Machine-learning estimates, not calculations

{"compound": "RbCl(110) covered by t-ZrO2(101)", "method": "ML-r2SCAN+rVV10", "ideal work of separation (W_sep) [J m⁻²]": 0.57}
{"compound": "SmSI(0001) covered by AlP(110)", "method": "ML-r2SCAN+rVV10", "ideal work of separation (W_sep) [J m⁻²]": 0.22}
{"compound": "BiF3(010) covered by LiTl(100)", "method": "ML-r2SCAN+rVV10", "remark": "this method failed a lab check: work of separation", "ideal work of separation (W_sep) [J m⁻²]": 1.25}
{"compound": "TbTe(100) covered by Nb4N5(001)", "method": "ML-r2SCAN+rVV10", "ideal work of separation (W_sep) [J m⁻²]": 1.31}
{"compound": "Ce(001)–M′-fergusonite-structured YTaO4(010) interface", "method": "ML-r2SCAN+rVV10", "remark": "this method failed a lab check: a work of adhesion's change between two substrates", "separation work [J m⁻²]": 1.4}
{"compound": "rhombohedral MoS2(0001) covered by Al(100)", "method": "ML-r2SCAN+rVV10", "remark": "this method failed a lab check: work of separation", "ideal work of separation (W_sep) [J m⁻²]": 0.42}
{"compound": "TlAgTe(001) covered by Cu3Al(001)", "method": "ML-r2SCAN+rVV10", "remark": "this method failed a lab check: work of separation", "ideal work of separation (W_sep) [J m⁻²]": 1.4}
{"compound": "Ba2PCl(0001) covered by La2O2Te(101)", "method": "ML-r2SCAN+rVV10", "ideal work of separation (W_sep) [J m⁻²]": 0.25}
{"compound": "In4Se3(100) covered by Ge(100)", "method": "ML-r2SCAN+rVV10", "ideal work of separation (W_sep) [J m⁻²]": 1.33}
{"compound": "KLaO2(10-14) covered by YRh2(110)", "method": "ML-r2SCAN+rVV10", "remark": "this method failed a lab check: work of separation", "ideal work of separation (W_sep) [J m⁻²]": 1.39}
{"compound": "I4/mcm Ta2Ni(101) on Pm-3m CoAl(100)", "method": "ML-r2SCAN+rVV10", "ideal work of separation (W_sep) [J m⁻²]": 5.94}
{"compound": "CoF2(100) covered by Ru5Si3(110)", "method": "ML-r2SCAN+rVV10", "remark": "this method failed a lab check: work of separation", "ideal work of separation (W_sep) [J m⁻²]": 1.07}
{"compound": "Im-3m Na(111) on 6H SiC(10-10)", "method": "ML-r2SCAN+rVV10", "remark": "this method failed a lab check: work of separation", "ideal work of separation (W_sep) [J m⁻²]": 1.94}
{"compound": "ZrIr3(100) covered by LaMg(111)", "method": "ML-r2SCAN+rVV10", "ideal work of separation (W_sep) [J m⁻²]": 3.98}
{"compound": "P-3m1 Co2AlSi2(0001) on Pm-3m TmAu(110)", "method": "ML-r2SCAN+rVV10", "ideal work of separation (W_sep) [J m⁻²]": 2.93}
{"compound": "NbRu(101) covered by SrSn(010)", "method": "ML-r2SCAN+rVV10", "ideal work of separation (W_sep) [J m⁻²]": 2}
{"compound": "RuTe2(111) covered by Hf(0001)", "method": "ML-r2SCAN+rVV10", "remark": "this method failed a lab check: work of separation", "ideal work of separation (W_sep) [J m⁻²]": 2.98}
{"compound": "Pb(001)–Ti-terminated 211 MAX-structured Ti2SC(0001) interface", "method": "ML-r2SCAN+rVV10", "remark": "this method has passed no lab check, and failed one on pairs that react", "separation work [J m⁻²]": 2.48}
{"compound": "CdP2(100) covered by ZrW2(110)", "method": "ML-r2SCAN+rVV10", "remark": "this method failed a lab check: work of separation", "ideal work of separation (W_sep) [J m⁻²]": 2.63}
{"compound": "cubic PbTiO3(100) covered by NaLuS2(10-14)", "method": "ML-r2SCAN+rVV10", "ideal work of separation (W_sep) [J m⁻²]": 1.65}
{"compound": "UO3(100) covered by CaS(100)", "method": "ML-r2SCAN+rVV10", "ideal work of separation (W_sep) [J m⁻²]": 0.61}
{"compound": "P-6m2 MoP(10-11) on P4/mmm Ba2Nb5O9(001)", "method": "ML-r2SCAN+rVV10", "ideal work of separation (W_sep) [J m⁻²]": 1.91}
{"compound": "CuCrO2(01-12) covered by PtCoO2(01-12)", "method": "ML-r2SCAN+rVV10", "remark": "this method failed a lab check: work of separation", "ideal work of separation (W_sep) [J m⁻²]": 2.81}
{"compound": "Fd-3m LaPt2(111) on Fm-3m Ir2P(100)", "method": "ML-r2SCAN+rVV10", "ideal work of separation (W_sep) [J m⁻²]": 4.33}
{"compound": "P6/mmm MgB2(10-11) on Pnma TcP3(100)", "method": "ML-r2SCAN+rVV10", "remark": "this method failed a lab check: work of separation", "ideal work of separation (W_sep) [J m⁻²]": 2.06}
{"compound": "KAlF4(001) covered by NbB(010)", "method": "ML-r2SCAN+rVV10", "remark": "this method failed a lab check: work of separation", "ideal work of separation (W_sep) [J m⁻²]": 0.15}
{"compound": "Ti5Si3(10-11) covered by TaB(010)", "method": "ML-r2SCAN+rVV10", "ideal work of separation (W_sep) [J m⁻²]": 5.13}
{"compound": "Sc2S3(001) covered by PdAs2(110)", "method": "ML-r2SCAN+rVV10", "remark": "this method failed a lab check: work of separation", "ideal work of separation (W_sep) [J m⁻²]": 0.74}
{"compound": "hexagonal ZnS(10-10) [4H polytype] covered by ZrAl3(001)", "method": "ML-r2SCAN+rVV10", "remark": "this method failed a lab check: work of separation", "ideal work of separation (W_sep) [J m⁻²]": 1.26}
{"compound": "t-HfO2(001) covered by SrSiO3(11-1)", "method": "ML-r2SCAN+rVV10", "ideal work of separation (W_sep) [J m⁻²]": 1.09}
{"compound": "I4/mcm Ta5Si3(110) on Pm-3m TlBr(110)", "method": "ML-r2SCAN+rVV10", "remark": "this method failed a lab check: work of separation", "ideal work of separation (W_sep) [J m⁻²]": 1.45}
{"compound": "Ta4AlC3(0001) covered by TaAs(101)", "method": "ML-r2SCAN+rVV10", "ideal work of separation (W_sep) [J m⁻²]": 3.83}